Estimates, from a fitted model

ML-estimated Debye temperature [K]:
V-Nb compound V<sub>0.77</sub>Nb<sub>0.23</sub> 328
Te<sub>0.2</sub>Sn<sub>0.1</sub>Pb<sub>0.9</sub>Se<sub>0.8</sub> 176
Ho-Mn-Ag compound HoMn<sub>4</sub>Ag 300
CaO<sub>6</sub> (calcium oxide) 310
Re0.5Mo0.5 378
CaCo<sub>3</sub>C (calcium cobalt carbide) 403
CsHoI<sub>4</sub> (cesium holmium iodide) 103
BaLi<sub>2</sub>ZrS<sub>4</sub> (barium lithium zirconium sulfide) 291
Sr<sub>3</sub>La<sub>2</sub>Sn<sub>6</sub>P<sub>3</sub>N<sub>13</sub> 361
MnPtBi3 113
Hf-In-Bi compound Hf<sub>6</sub>InBi<sub>2</sub> 197
ScMn2Ge2 386
Mn<sub>2.61</sub>Cu<sub>0.05</sub>Rh<sub>5</sub>B<sub>2</sub> (manganese copper rhodium boride) [P4/mbm, No. 127] 358
Y<sub>2</sub>Hg<sub>2</sub>H<sub>3</sub> (yttrium mercury hydride) 247
GdTb4Al8 349
W7B3 448
Cu<sub>1.06</sub>Mn<sub>0.588</sub>Mg<sub>0.392</sub>As<sub>0.96</sub> (copper manganese magnesium arsenide) 255
HoRhC2 [Pnma] 398
Au-Bi compound AuBi 123
Sr<sub>3</sub>B<sub>2</sub>(GeO<sub>4</sub>)<sub>3</sub> [Ia-3d, No. 230] 500
Mn-Ag-Bi compound MnAgBi 150
Bi-W compound Bi<sub>5</sub>W 116
Ca-Tl-Cd compound CaTlCd [P-62m, No. 189] 188
Rb<sub>5</sub>GeSb<sub>3</sub> 135
RhPtGe (rhodium platinum germanide) 265
LaOIrS2 266
Na<sub>2</sub>Cr<sub>3</sub>As<sub>3</sub> (sodium chromium arsenide) 246
LaRu<sub>4</sub>Se<sub>12</sub> (lanthanum ruthenium selenide) 290
LuSi0.03AgGe0.97 296
SiAlCu<sub>2</sub> 374
ErSnPt 252
CaFe<sub>2</sub>As<sub>1.94</sub>Sb<sub>0.06</sub> 248